A machine-learned model estimated all of the following values to approximate the stated functional; they are not calculations or measurements. Some random noise has been added.

The binding energy (energy released when two neutral defects form a neutral pair) for SiGe, ordered as zinc blende (the real alloy is random) containing a single W atom replacing Ge and the S_i defect as nearest neighbours, according to ML-HSE06, is 1.4 eV.
For reference, the ML-r2SCAN interfacial work of separation for Rh(111) in contact with MgF2(101) (rutile structure) across an interface containing Cl impurities at 4.9e14 cm⁻² (remark: not checked against measurements) is 0.0 J/m2.
Based on ML-r2SCAN+rVV10, the separation energy per unit area (after relaxation, impurity kept on the side that minimizes the energy) for the Sn(100)/Co-ended FeSi-type CoSi(111) stack with N at an areal density of 13.6 nm^-2 between the layers (remark: this method has passed no lab check, and failed one on pairs that react) is estimated at 1.4 J/m2.
For a system consisting of MgO in which the V_Mg defect has captured an interstitial Co atom (remark: all defects neutral), the ML-HSE06 pair binding energy is 8.4 eV.
